Machine-learning estimates, not calculations

| formula | theory | remark | interfacial work of separation [J/m^2] |
|---|---|---|---|
| I4/mmm Gd2BiO2(001) on Pnma YScO3(001) | surrogate r²SCAN+rVV10 | this method failed a lab check: work of separation | 1.8 |